Estimates for ideal, clean interfaces

Q: What does ML-r²SCAN+rVV10 give for rhombohedral RbHoSe2(10-14) covered by tetragonal Sn(110) (remark: this method failed a lab check: work of separation)?
A: The interface separation energy is 0.53 J/m2.

Q: What does ML-r²SCAN+rVV10 give for cubic MgAg(111) covered by NiAs-type RhTe(10-10)?
A: The interface separation energy is 1.6 J/m2.

Task: estimate the ML-r²SCAN+rVV10 result for tetragonal TiAl(101) covered by cubic RhSi(110).
Answer: interface separation energy 3.26 J/m2

Task: estimate the ML-r²SCAN+rVV10 result for Pm-3m Sr3SnO(110) on P2/c ScNbO4(010) (remark: this method failed a lab check: work of separation).
Answer: interface separation energy 0.96 J/m2

Q: What does ML-r²SCAN+rVV10 give for cubic AgSbF6(100) covered by ε-Cu15Si4(100) (remark: this method failed a lab check: work of separation)?
A: The interface separation energy is 1.54 J/m2.

Task: estimate the ML-r²SCAN+rVV10 result for a film of Mg(0001) on RuB2(110) (ruthenium diboride structure) (remark: this method has passed no lab check, and failed one on pairs that react).
Answer: work of interfacial separation per unit area 2.57 J/m2

Q: What does ML-r²SCAN+rVV10 give for hexagonal Ti(0001) covered by cubic LaCd(110)?
A: The interface separation energy is 2.64 J/m2.

Task: estimate the ML-r²SCAN+rVV10 result for Cmcm ScGe2(021) on Ibam V6Si5(011).
Answer: interface separation energy 2.56 J/m2

Task: estimate the ML-r²SCAN+rVV10 result for tetragonal CuGaS2(110) covered by C15 LuIr2(110) (remark: this method failed a lab check: work of separation).
Answer: interface separation energy 2.42 J/m2

Task: estimate the ML-r²SCAN+rVV10 result for monoclinic ScTaO4(110) covered by hexagonal MgB2(10-11) (remark: this method failed a lab check: work of separation).
Answer: interface separation energy 1.21 J/m2

Task: estimate the ML-r²SCAN+rVV10 result for tetragonal TiAlN2(110) [rock salt (100)] covered by tetragonal MnAl(001).
Answer: interface separation energy 2.27 J/m2

Q: What does ML-r²SCAN+rVV10 give for orthorhombic RbO(001) covered by α-Ta(110) (remark: this method failed a lab check: work of separation)?
A: The interface separation energy is 0.38 J/m2.

Task: estimate the ML-r²SCAN+rVV10 result for Fm-3m HoTe(100) on Imma BaAg2(112).
Answer: interface separation energy 1.1 J/m2

Task: estimate the ML-r²SCAN+rVV10 result for orthorhombic PtGe2(010) covered by hexagonal WC(11-20).
Answer: interface separation energy 2.98 J/m2

Q: What does ML-r²SCAN+rVV10 give for rhombohedral YOF(0001) covered by hexagonal LaCu2(0001) (remark: this method failed a lab check: work of separation)?
A: The interface separation energy is 0.65 J/m2.

Task: estimate the ML-r²SCAN+rVV10 result for Fm-3m Cu(110) on C2/m NbTe2(10-1).
Answer: interface separation energy 1.05 J/m2

Q: What does ML-r²SCAN+rVV10 give for a film of Co(0001) on Sc-terminated ScB2(11−21) (aluminium diboride structure) (remark: this method has passed no lab check, and failed one on pairs that react)?
A: The work of interfacial separation per unit area is 2.76 J/m2.

Task: estimate the ML-r²SCAN+rVV10 result for a film of Hf(0001) on Sb2O3(100) (valentinite structure) (remark: this method failed a lab check: a work of adhesion's change between two substrates).
Answer: work of interfacial separation per unit area 1.25 J/m2

Task: estimate the ML-r²SCAN+rVV10 result for rhombohedral NaRhO2(10-14) covered by half-Heusler LiAlGe(110).
Answer: interface separation energy 2.05 J/m2

Q: What does ML-r²SCAN+rVV10 give for I4/mmm In(101) on R3m NiS(02-21)?
A: The interface separation energy is 1.24 J/m2.

Q: What does ML-r²SCAN+rVV10 give for tetragonal BaAl2Te4(100) covered by rock-salt GdSb(100) (remark: this method failed a lab check: work of separation)?
A: The interface separation energy is 0.44 J/m2.

Q: What does ML-r²SCAN+rVV10 give for cubic Cu3Au(111) covered by orthorhombic AuSn4(010)?
A: The interface separation energy is 1.77 J/m2.

Task: estimate the ML-r²SCAN+rVV10 result for orthorhombic LaRh(010) covered by orthorhombic Pd2B(110).
Answer: interface separation energy 2.24 J/m2

Q: What does ML-r²SCAN+rVV10 give for F-43m CdTe(110) on I4/mmm Na2HgO2(001)?
A: The interface separation energy is 0.17 J/m2.

Q: What does ML-r²SCAN+rVV10 give for cubic LaCd(100) covered by tetragonal Nb5Se4(110)?
A: The interface separation energy is 1.77 J/m2.

Task: estimate the ML-r²SCAN+rVV10 result for monoclinic TiO(001) covered by hexagonal Ti(0001).
Answer: interface separation energy 3.58 J/m2

Task: estimate the ML-r²SCAN+rVV10 result for cubic CsCl(110) covered by cubic Ca3SnO(100).
Answer: interface separation energy 0.39 J/m2

Q: What does ML-r²SCAN+rVV10 give for a film of Ir(111) on TiSi(210) (FeB structure) (remark: this method has passed no lab check, and failed one on pairs that react)?
A: The work of interfacial separation per unit area is 4.64 J/m2.

Q: What does ML-r²SCAN+rVV10 give for cubic Na2S(111) covered by cubic SrHg(100) (remark: this method failed a lab check: work of separation)?
A: The interface separation energy is 0.48 J/m2.

Task: estimate the ML-r²SCAN+rVV10 result for P42/mnm RuO2(101) on R-3m Bi(01-12).
Answer: interface separation energy 0.92 J/m2

Task: estimate the ML-r²SCAN+rVV10 result for Fm-3m Cu(111) on Pmn21 Ag3PSe4(110) (remark: this method failed a lab check: work of separation).
Answer: interface separation energy 1.33 J/m2

Task: estimate the ML-r²SCAN+rVV10 result for I4/mmm Pt2Si(112) on Pm-3m YbIn(100).
Answer: interface separation energy 3.11 J/m2